InSi₂S (0001) [P-3m1] was studied in ML-r²SCAN+rVV10, where its ionization potential equals 5.5 eV.
The (110) surface of Ba2Na2AcAsS4 [I4/m] was studied in ML-r²SCAN+rVV10, where its ionization potential equals 3.5 eV.